ML estimates for known or invented materials (not simulated directly)

BeCl<sub>2</sub> (space group #72), substitutional Cu impurity at the Be site (Cu<sub>Be</sub>)
functional: ML-HSE06 hybrid DFT
remark: further charges may be stable
trap level E<sub>t</sub> − E<sub>v</sub> (0/-): 3.5 eV

Pt (space group Fm-3m), dilute Ga solute
functional: ML-r2SCAN meta-GGA
dissolution energy from the elemental solute: -1.8 eV

AlSb<sub>0.625</sub>P<sub>0.375</sub>/In<sub>0.3125</sub>Ga<sub>0.6875</sub>As<sub>0.25</sub>Sb<sub>0.75</sub> heterojunction grown on In<sub>0.8125</sub>Ga<sub>0.1875</sub>As(001)
functional: ML-HSE06 + spin-orbit coupling
remark: this method failed a lab check
conduction band discontinuity ΔE<sub>c</sub> (positive if higher in In<sub>0.3125</sub>Ga<sub>0.6875</sub>As<sub>0.25</sub>Sb<sub>0.75</sub>): -0.3 eV

SrLaFeTaO<sub>6</sub> (space group #7)
functional: ML-HSE06 hybrid DFT
electronic contribution to the dielectric constant: 4.4

C49-TiSi2 on AlAs(110)
functional: ML-r2SCAN meta-GGA
interfacial energy: 1.2 J m⁻²

Co3Mn3Ti2O16 (space group Cm)
functional: ML-r²SCAN+U, with HSE06's ε∞
low-frequency dielectric constant: 18

FeCo<sub>3</sub>Ni<sub>2</sub>Ge<sub>3</sub> (space group #69), (031) surface plane
functional: ML-DFT (PBEsol)
surface energy γ: 1.8 J m⁻²

Ba<sub>0.5</sub>Sr<sub>0.5</sub>Ti<sub>0.5</sub>Ge<sub>0.5</sub>O<sub>3</sub>/LaAlO<sub>3</sub> heterojunction grown on BaTiO<sub>3</sub>(001)
functional: an ML model of a dielectric-dependent hybrid + spin-orbit coupling
remark: this method failed a lab check
conduction band discontinuity ΔE<sub>c</sub> (positive if higher in LaAlO<sub>3</sub>): 0.8 eV

MoSi<sub>2</sub>(001) with an Os(0001) overlayer
functional: ML-r²SCAN+rVV10
remark: this method failed a lab check
separation work: 4.8 J m⁻²

Li<sub>2</sub>BaZn<sub>4</sub> (space group #139)
functional: ML-r2SCAN meta-GGA
shear modulus: 16 GPa

amorphous Si65Al35 oxynitride with 15% N
functional: an ML model of a learned potential
ρ<sub>mass</sub>: 2.5 g/cm3

NaSbO<sub>3</sub>/Pb<sub>0.5</sub>Sr<sub>0.5</sub>SnO<sub>3</sub> heterojunction grown on KNbO<sub>3</sub>(001)
functional: an ML model of a dielectric-dependent hybrid + spin-orbit coupling
remark: this method failed a lab check
valence band discontinuity ΔE<sub>v</sub> (positive if higher in NaSbO<sub>3</sub>): -1.2 eV

Pm-3m TmIn3(100) on P4/nmm ZrS(001)
functional: ML-r²SCAN+rVV10
remark: this method failed a lab check
ideal work of separation (W<sub>sep</sub>): 1.1 J m⁻²

Mg<sub>16</sub>CrCu (space group #225)
functional: ML-r²SCAN, quasi-harmonic to first order
r2SCAN-calculated average linear thermal expansivity at T = 300 K: 20 ppm/°C

amorphous niobium silicon oxide (Nb<sub>0.88</sub>Si<sub>0.12</sub>O<sub>2.44</sub>)
functional: ML-r²SCAN+rVV10
remark: a learned potential made the glass
energy of formation ΔE<sub>f</sub>: -2.8 eV atom⁻¹

monolayer antimonene on TiC(100)
functional: ML-r²SCAN+rVV10
unrelaxed work of separation W<sub>sep</sub>: 0.6 J m⁻²

Pr7P5Te (space group Cmcm, No. 63), Te–Pr exchange defect, charge: 0
functional: ML-r2SCAN meta-GGA
close anti-site pair energy: 5.1 eV

MgAlON (space group #160), (10-17) surface plane
functional: ML-r2SCAN meta-GGA
surface energy γ: 2.2 J m⁻²

InGaP<sub>2</sub> (space group #115), diffusion of interstitial Ga, ion charge: 3, path: the easiest
functional: ML-r²SCAN on a learned potential's paths
migration energy ΔE<sub>m</sub>: 1.1 eV

TaRh<sub>3</sub>Ge<sub>3</sub> (space group #62)
functional: ML-r2SCAN meta-GGA
shear modulus: 75 GPa

a-SiO<sub>2</sub>/a-HfO<sub>2</sub> (oxide layer: 75% In + 25% Ta)
functional: ML-r2SCAN meta-GGA
remark: a learned potential made the glass; this method failed a lab check; the HfO2 is largely crystalline
V<sub>t</sub> shift: -0.12 V

Mg<sub>4</sub>Zr<sub>4</sub>Ti<sub>2</sub>Mo<sub>6</sub>In<sub>2</sub>C<sub>9</sub> (space group #12), (10-1) surface plane
functional: ML-RPBE
ΔE_H (RPBE): -0.7 eV

ML h-BN in contact with Bi(01-12)
functional: ML-r²SCAN+rVV10 with HSE06 band edges
remark: this method failed a lab check
electron Schottky barrier: 2.9 eV

MgCoNi (space group #74)
functional: ML-r2SCAN meta-GGA
estimated E<sub>gap</sub>: 0.0 eV